cubic Ni (110)/cubic MgAl2O4 (100)
functional: ML-r2SCAN+rVV10 with HSE06 band edges
remark: this method failed a lab check
electron injection barrier: 3.24 eV